Rough figures, taken from calculations and perturbed at random.

For the complex formed by substitutional boron and substitutional boron in Ge, the Eb for neutral defects (positive means attraction) at the approximate HSE06 level of theory is -0.93 eV.
Within the approximate r2SCAN approximation, the migration energy for two-dimensional diffusion in the (0 0 1) plane for F migration by the vacancy mechanism in La2O3 (P-3m1, hexagonal, on O's site, paired with a vacancy of O, charge +3) (remark: The guest and the vacancy have formal charges of one sign, so they may repel, and be kept together only by the definition) takes the value 0.67 eV.
Modelling GaS on WTe2 (remark: this method failed a lab check: barrier for holes) with approximate r2SCAN+rVV10 with HSE06 band edges, one finds that the band offset VBM(WTe₂) − VBM(GaS) is about 2.42 eV.
Q: What is the approximate r2SCAN+rVV10 with HSE06 band edges band offset VBM(In₂Se₃-tet) − VBM(SbI₃) for the 2D heterostructure SbI₃/In2Se3-tet (remark: this method failed a lab check: barrier for holes)? A: 1.0 eV.
Turning to a Σ27(115) cobalt grain boundary with hydrogen segregated to interstitial positions 1 and 3 and silicon to the tight substitutional position, the approximate r2SCAN (VASP) energy of segregation per defect amounts to about -0.40 eV.
The approximate HSE06 + SOC functional places the band offset VBM(Hg₀.₆₈₇₅Zn₀.₃₁₂₅S₀.₆₈₇₅Te₀.₃₁₂₅) − VBM(ZnTe) for the junction between Hg₀.₆₈₇₅Zn₀.₃₁₂₅S₀.₆₈₇₅Te₀.₃₁₂₅ and ZnTe grown on ZnTe(001) at about 0.04 eV.
The approximate r2SCAN prediction for the E(3+/2+) - E_VBM of the complex formed by an oxygen interstitial and a germanium atom occupying a lanthanum lattice site in hexagonal La₂O₃ (P-3m1, trigonal) is -0.23 eV.
For a system consisting of the 2D heterostructure ZrS₂/ZrSeS (remark: this method failed a lab check: barrier for holes), the approximate r2SCAN+rVV10 with HSE06 band edges band offset VBM(ZrSeS) − VBM(ZrS₂) is 0.72 eV.
